Estimates, from a fitted model

Each compound, then its ML-estimated thermal conductivity [W/(m K)]
TlCd2SbTe2S2, 0.45
AlGe2HO6, 5.4
ScCo3Sn9, 14
Mg4Be6SnN8, 7.1
NaSbNiS3, 1.1
CdInSbS, 3.4
KNdTi2O6, 2.4
Dy0.97Sc0.03Bi, 11
Cr1.4Al0.6Te1.857S1.142, 1.6
NdGaS2O (space group No. 129), 1.9
MgAgSe2, 0.9
CoBr, 3.0
BaGeN2, 5.9
TlCeSe2, 1.0
Ge0.4Sn0.6Se2, 1.7
Ca2ZnSb2, 1.4
TlAg9Te4Se10, 0.33
Cd0.63Sr0.37F2, 2.0
KLiO, 3.0
CrN2, 56
Na3LaBr6, 0.68
Cu0.153K0.027HfSe2, 1.3
Cs4CoTeO6, 0.9
NaPSe3, 1.2